This document contains no calculations or measurements, only machine-learned estimates of what each named method would give. Some random noise has been added.

Using ML-predicted HSE06, we find that the neutral-state binding energy for the first-neighbour pair formed by the Be_Si substitutional defect and substitutional Sc in Si is 2.1 eV.
The ML-predicted HSE06 data give the incremental binding energy (separate cluster and interstitial minus the combined complex, all neutral) for B at an interstitial site bound to the Zn2V complex in germanium as 4.4 eV.
ML-predicted HSE06 | a single C atom replacing Ge and one C atom in place of a host Ge atom in adjacent positions in the Ge (Fd-3m) lattice | complex binding energy (sum of the two neutral formation energies minus that of the neutral pair) | about -0.7 eV
Note that the ML-predicted HSE06 pair binding strength (energy by which the neutral pair lies below its separate neutral constituents) for the first-neighbour pair formed by substitutional S and a single Ti atom replacing Si in Si (Fd-3m) is about 1.85 eV.
For a system consisting of a single Sc interstitial and Zn on the Ge sublattice side by side in SiGe, ordered as zinc blende (the real alloy is random), the ML-predicted HSE06 pair binding energy (neutral charge states, negative if unbound) is 2.06 eV.
The ML-predicted HSE06 number for the pair dissociation energy (energy needed to split the neutral pair into isolated neutral defects) of the V_Si defect and Be occupying one Si site in adjacent positions in the silicon lattice is about 1.73 eV.
If you need the neutral-state binding energy for the nearest-neighbour configuration of substitutional H and one Br atom in place of a host Si atom in silicon, ML-predicted HSE06 gives 3.4 eV.
The ML-predicted HSE06 functional places the attachment energy (one extra neutral interstitial joining a neutral cluster, positive if bound) for interstitial Pt bound to a dopant-vacancy complex of composition As2V in germanium at about 3.07 eV.
We consider a dopant-vacancy complex of composition In2GeV in silicon, for which the ML-predicted HSE06 cluster binding energy (isolated neutral vacancy and dopants minus the neutral cluster) is 4.0 eV.
Evaluating the total binding energy (energy released on assembling the neutral cluster from isolated neutral defects) for a vacant site bordered by two Sn and two Te in substitutional positions in germanium with ML-predicted HSE06 gives about 5.6 eV.
System: the Sn2Ga2V cluster in germanium; functional: ML-predicted HSE06; total association energy (energy released when the vacancy and all dopants come together, all species neutral): about 2.34 eV.
In the case of the vacancy-dopant cluster BBi3V in Si (Fd-3m) (remark: all defects neutral), the total cluster binding energy from ML-predicted HSE06 is 6.2 eV.
For a complex of one vacancy and four P on adjoining lattice sites in germanium, the ML-predicted HSE06 cluster binding energy (isolated neutral vacancy and dopants minus the neutral cluster) is 5.9 eV.
Using ML-predicted HSE06, we find that the defect binding energy (pair and separate parts all uncharged, positive means bound) for the nearest-neighbour configuration of the Ca-on-Ge substitution and the Ni_Ge substitutional defect in Ge (Fd-3m) is about 1.52 eV.
For an interstitial Na atom directly beside the Mn_Si substitutional defect in Si (Fd-3m), the ML-predicted HSE06 neutral-pair binding energy is 1.8 eV.
Method: ML-predicted HSE06; property: interstitial detachment energy (cost of moving the added interstitial far from the cluster, all species neutral); structure: silicon containing a single Au interstitial attached to a vacancy with two B on neighbouring lattice sites; value: 5.24 eV.
ML-predicted HSE06 | a vacancy with three Ga and one Bi on neighbouring lattice sites in Ge (remark: all defects neutral) | overall binding energy | about 3.8 eV
